Values estimated by a neural network for materials that may not exist (not first-principles results).

CoGa₃/Si (110) interface by ML-r2SCAN -> interfacial energy 0.8 J/m²
LaPt2 on ZnTe(001) by ML-r2SCAN -> interfacial energy 0.0 J/m²